Q: What does ML-r2SCAN give for Au$_{8}$Cu$_{2}$Ni [No. 12]?
A: The volume-normalised absorption cross-section of a small spherical particle in water over 400–700 nm is 25 μm²/μm³.